Estimates for ideal, clean interfaces

cubic TmMg(100)/monoclinic La<sub>2</sub>Si<sub>2</sub>O<sub>7</sub>(011) junction by ML-predicted r2SCAN+rVV10 (remark: this method failed a lab check: work of separation) => work of separation (WoS) 1.7 J m⁻²
tetragonal Sn(101)/orthorhombic CuTe(001) junction by ML-predicted r2SCAN+rVV10 => work of separation (WoS) 0.4 J m⁻²
cubic CoSi(100)/cubic InP(100) junction by ML-predicted r2SCAN+rVV10 (remark: this method failed a lab check: work of separation) => work of separation (WoS) 2.4 J m⁻²
baryte-structured BaSO<sub>4</sub>(100) covered by K(110) by ML-predicted r2SCAN+rVV10 (remark: this method failed a lab check: a work of adhesion's change between two substrates) => interfacial cleavage energy 0.8 J m⁻²